# Output of a DFT surrogate (not calculations)

ZnCuAgSnS4 (P21/c) was studied in ML-HSE06, where its predicted band gap equals 1.4 eV.